Please note that all values here are machine-learned estimates of the indicated method's results, not actual calculations or measurements. Some random noise has been added.

The short answer is that the ML-predicted HSE06 pairing energy for neutral pair from neutral constituents (> 0 is attractive) for a complex of As at the O position and the Co interstitial in hexagonal La2O3 (P-3m1) is 3.1 eV.
ML-predicted HSE06 predicts the Eb for neutral pair from neutral constituents (positive means attraction) for the F–Zn complex (F_P–Zn_In) in zincblende indium(III) phosphide (F-43m) to be 1.6 eV.
The ML-predicted r2SCAN prediction for the interface segregation energy of an interface between CaGe and Ge(100) containing substitutional B (remark: an idealized interface) is about -0.3 eV.
The segregation energy per atom (most stable interface position minus a position inside the semiconductor) that ML-predicted r2SCAN assigns to substitutional N on the Si site at the interface that Si(100) forms with TiRu (remark: an idealized interface) is about -2.16 eV.
If you need the segregation energy (dopant energy at the best interface site minus that inside the semiconductor) for the Au interstitial at an interface site in the NiGe (MnP type)/Si(111) stack (remark: an idealized interface), ML-predicted r2SCAN gives about -1.8 eV.
The work of separation (relaxed separated slabs minus the joined interface, per unit area, with the impurity on its preferred side) obtained with ML-predicted r2SCAN for Ru(0001) on PbO(001) with Zr at 0.53 monolayer coverage between them (remark: not checked against measurements) is about 1.3 J/m^2.
Evaluating the E<sub>bind</sub> (neutral defects, energy cost of separating the pair) for the (V<sub>O</sub>–Ge<sub>Mg</sub>) defect complex in MgO with ML-predicted HSE06 gives about 1.3 eV.
In ML-predicted r2SCAN, the interface segregation energy (lowest-energy interface site minus semiconductor bulk site) associated with substitutional P on the Si site at an interface site in the ZrVSi (relaxed from COD 9008332)/SiGe(110) stack (remark: an idealized interface) is -1.85 eV.
The ML-predicted HSE06 functional places the E_bind (energy cost of separating the pair) for neutral pair from neutral constituents for Na on Ge's site next to Re on Ge's site in zinc-blende SiGe (F-43m, an ordered alloy) at about 1.0 eV.
The pairing energy for neutral defects (energy cost of separating the pair) for Cd_Ge–W_Ge in zincblende SiGe (F-43m, ordered alloy), according to ML-predicted HSE06, is about 0.7 eV.
What does ML-predicted r2SCAN give for the relaxed interfacial work of separation of the TiN(001)/Zr-terminated ZrB₂(0001) junction incorporating S at an areal density of 13.5 nm^-2 (remark: not checked against measurements)? 0.7 J/m^2.
Property: interfacial dopant segregation energy; system: Cr at an interstitial site located at the Si(100)/Be₅Au boundary (remark: an idealized interface); ML-predicted r2SCAN value: -0.7 eV.
In ML-predicted HSE06, the binding energy for neutral defects (positive means attraction) associated with the gallium–nitrogen complex (GaSi–NGe) in zincblende GeSi (ordered alloy) is 1.9 eV.
